Approximate values from a learned model for possibly hypothetical materials

With ML-r²SCAN+rVV10, we obtain for NbRbBr3Cl3 in R3m, #160 an effective mass of holes of 1.74 m_e.

Calculations on CrIn3O4F4 in C2 with ML-r²SCAN+U yield an effective mass of holes of 9.0 m_e.

With ML-r²SCAN+rVV10, we obtain for Cs3SbAs2S9 in P4/mmm an effective mass of holes of 1.76 m_e.

With ML-r²SCAN+rVV10, we obtain for GaGeI in Cmcm, #63 an effective mass of holes of 0.180 m_e.

Calculations on Mo2Na2S3 in P41212, #92 with ML-r²SCAN yield an effective mass of holes of 2.42 m_e.

With ML-r²SCAN+rVV10, we obtain for Ge10H12AgN3O6 in P-1, #2 an effective mass of holes of 3.4 m_e.

With ML-r²SCAN, we obtain for NbSr2N3 in C2/c, #15 an effective mass of holes of 2.34 m_e.

With ML-r²SCAN, we obtain for Ag3YS3 in P-31m, #162 an effective mass of holes of 0.87 m_e.

Calculations on BeTi4Lu2La2O15 in Cm, #8 with ML-r²SCAN yield an effective mass of holes of 3.5 m_e.

With ML-r²SCAN, we obtain for ErCsP2O7 in P2/m, #10 an effective mass of holes of 7.6 m_e.

Calculations on MgBr in I4/mmm, #139 with ML-r²SCAN+rVV10 yield an effective mass of holes of 0.80 m_e.

With ML-r²SCAN+rVV10, we obtain for Bi4In2S9 in P-3c1 an effective mass of holes of 0.58 m_e.

Calculations on C4H6O7Ba in P21 with ML-r²SCAN+rVV10 yield an effective mass of holes of 8.1 m_e.

Calculations on ZnCa2TeO6 in R3, #146 with ML-r²SCAN yield an effective mass of holes of 3.5 m_e.

Calculations on BaTaF7 in P1 with ML-r²SCAN yield an effective mass of holes of 16.5 m_e.

Calculations on C5H5CoN2S2 in P21/c, #14 with ML-r²SCAN+rVV10 yield an effective mass of holes of 4.9 m_e.

Calculations on Tl2Na2Si2S6 in C2/m, #12 with ML-r²SCAN+rVV10 yield an effective mass of holes of 1.03 m_e.

Calculations on IrNaBaO6 in Fmm2, #42 with ML-r²SCAN yield an effective mass of holes of 7.4 m_e.

With ML-r²SCAN, we obtain for HoHP4O12 in P21/c, #14 an effective mass of holes of 22.6 m_e.

With ML-r²SCAN+rVV10, we obtain for Ir3Ga2InS8 in P-3, #147 an effective mass of holes of 1.27 m_e.

With ML-r²SCAN+rVV10, we obtain for Ag3H12Pb6C24Cl23 in P21 an effective mass of holes of 2.31 m_e.

With ML-r²SCAN, we obtain for In6TeO12 in R-3 an effective mass of holes of 7.3 m_e.

With ML-r²SCAN+rVV10, we obtain for C4H12N2O13Si6 in C2/c, #15 an effective mass of holes of 17.2 m_e.

With ML-r²SCAN+rVV10, we obtain for AgCu3Nd3CsGeSe9 in C2/m, #12 an effective mass of holes of 0.98 m_e.